Estimated by a model fitted to DFT

ML-predicted r2SCAN+rVV10 run on Bi(0001) on Si3N4(10−10) (α-silicon nitride structure) (remark: this method failed its lab check) finished: work of separation = 0.66 J/m²
ML-predicted r2SCAN+rVV10 run on Er2O2Se(0001) covered by LaZn5(10-10) (remark: this method failed a lab check: work of separation) finished: work of separation = 1.34 J/m²
ML-predicted r2SCAN+rVV10 run on R-3m Bi4Se3(0001) on Fm-3m TaN(100) finished: work of separation = 1.01 J/m²
ML-predicted r2SCAN+rVV10 run on P-6m2 WN(10-10) on Cmce LaOS(111) (remark: this method failed a lab check: work of separation) finished: work of separation = 0.81 J/m²
ML-predicted r2SCAN+rVV10 run on Xe(110) covered by TiO2(110) [P42/mnm] finished: work of separation = 0.14 J/m²
ML-predicted r2SCAN+rVV10 run on LaP(100) covered by Nb5Se4(110) (remark: this method failed a lab check: work of separation) finished: work of separation = 0.88 J/m²
ML-predicted r2SCAN+rVV10 run on β-W(110) covered by PtAl(110) finished: work of separation = 5.03 J/m²
ML-predicted r2SCAN+rVV10 run on SiC(110) [F-43m] covered by Mo(111) (remark: this method failed a lab check: work of separation) finished: work of separation = 3.51 J/m²